Read every value below as a machine-learned estimate of what the stated method would give, not as a calculation or measurement. Some random noise has been added.

The surrogate r2SCAN result for the best-site segregation energy (interface minus semiconductor interior) of the Se-on-Si substitution at the Si(001) face beneath a layer of Zr3In (remark: an idealized interface) is -2.83 eV.
Density functional theory with surrogate HSE06 puts the pair binding energy (energy of the isolated neutral defects minus that of the neutral pair) for bulk hexagonal BN containing the P-on-B substitution and an interstitial Cr atom as nearest neighbours at about 2.54 eV.
The association energy (energy released on pairing, with all species neutral) obtained with surrogate HSE06 for the nearest-neighbour pair of Co on the Cd sublattice and an interstitial Mn atom in zinc-blende CdTe is 1.6 eV.
Next is an interface holding 2.5e14 atoms/cm² of B between AgMg(110) and W2B(101) (CuAl2 structure) (remark: this method has passed no lab check, and failed one on pairs that react), where surrogate r2SCAN+rVV10 puts the work of separation (relaxed separated slabs minus the joined interface, per unit area, with the impurity on its preferred side) at 3.0 J/m².
Evaluating the binding energy (neutral pair relative to its separate neutral parts, positive if bound) for a vacancy left by a missing Ge atom immediately neighbouring Ni substituting for Ge in quartz-type GeO2 with surrogate HSE06 gives 2.9 eV.
The surrogate r2SCAN segregation energy (negative when the best interface site is more stable than a site inside the semiconductor) for one Te atom in place of a host Si atom at the buried interface of V2C-covered Si(001) (remark: an idealized interface) is -2.2 eV.
As for a single Bi atom replacing S and interstitial Ta on neighbouring sites in bulk 2H-MoS2, the pair binding strength (energy by which the neutral pair lies below its separate neutral constituents) with surrogate HSE06 comes out at 0.6 eV.
When an interface holding B impurities at 5.3e14 cm⁻² between Sn(100) and HfSi2(111) (C49 structure) (remark: this method has passed no lab check, and failed one on pairs that react) is treated with surrogate r2SCAN+rVV10, the relaxed film-substrate work of separation is 1.2 J/m².
The surrogate r2SCAN prediction for the segregation energy per dopant atom of the GdSi (FeB type)/Ge(001) heterointerface hosting the Zr interstitial (remark: an idealized interface) is -4.50 eV.
